At the ML-r2SCAN+rVV10 level, Ba5Ag2N2 [C2/m] shows an estimated band gap of 0.0 eV.

According to ML-r2SCAN+rVV10, triclinic Al<sub>9</sub>H<sub>8</sub>N<sub>2</sub>O<sub>7</sub>S [P-1] has a conduction-band effective mass of 0.8 m0.

At the ML-r2SCAN+rVV10 level, monoclinic Ni<sub>3</sub>CdS<sub>4</sub> [C2] shows an estimated band gap of 0.1 eV.

At the ML-r2SCAN with HSE06 band edges level, As on Ge's site in K2GeF6 [P-3m1] (in the growth that favours it most) (remark: further charges may be stable) shows a midgap formation energy of -0.3 eV.

At the ML-r2SCAN+rVV10 level, orthorhombic PbRbCl<sub>3</sub> [Pnma] shows a conduction-band effective mass of 0.7 m0.

At the ML-r²SCAN level, monoclinic Cd<sub>2</sub>Na<sub>2</sub>Cs<sub>2</sub>Br<sub>2</sub>O<sub>7</sub> [Cm] shows an effective mass of holes of 5 m0.

According to ML-r2SCAN+rVV10 with HSE06 band edges, the F-43m ZnS(110)/Fm-3m LiCl(100) interface has a VBM of ZnS relative to LiCl of 1.8 eV.

At the ML model of a dielectric-dependent hybrid + spin-orbit coupling level, β-In0.25Ga1.75O3/β-Al1.5Ga0.5O3 on β-In0.25Ga1.75O3(010) (remark: this method failed a lab check) shows a VBM of β-In<sub>0.25</sub>Ga<sub>1.75</sub>O<sub>3</sub> relative to β-Al<sub>1.5</sub>Ga<sub>0.5</sub>O<sub>3</sub> of 0.1 eV.

According to ML-HSE06, orthorhombic Sn<sub>3</sub>Ag<sub>2</sub>Sr<sub>3</sub>Rb<sub>4</sub>Se<sub>12</sub> [I222] has an estimated band gap of 2.2 eV.

At the ML-r²SCAN level, La2CuAu3Be4 [P-4m2] shows a plasma frequency ω<sub>p</sub> of 4.3 eV.

At the ML-r2SCAN+rVV10 level, a film of NiAl(110) on rock salt-structured BaO(110) (remark: this method failed a lab check) shows a reversible work per unit area to separate the interface into two free surfaces of 1.4 J/m².

At the ML-r2SCAN on a learned potential's paths level, V<sub>Hf</sub> migration in cubic RhHf [Fd-3m] (path: the easiest) shows a migration energy ΔE<sub>m</sub> of 0.9 eV.

According to ML-r2SCAN+rVV10 with HSE06 band edges, the Au(110)–monolayer SnO interface (remark: this method failed a lab check) has a barrier height Φ<sub>Bn</sub> of 1.6 eV.

According to ML-r²SCAN, a (0001)-oriented rhombohedral HoNaS<sub>2</sub> surface [R-3m] (remark: 4f levels left out) has a VBM depth below vacuum of 3.4 eV.

According to ML-r2SCAN+rVV10 with HSE06 band edges, Pm-3m NbIr<sub>3</sub>(110) on a Fm-3m CaS(100) substrate (remark: this method failed a lab check) has a barrier height Φ<sub>Bn</sub> of 0.9 eV.

According to ML-r²SCAN, a (010)-oriented orthorhombic Nb<sub>3</sub>RbO<sub>8</sub> surface [Cmcm] (from the bulk band edges) has a VBM depth below vacuum of 5.6 eV.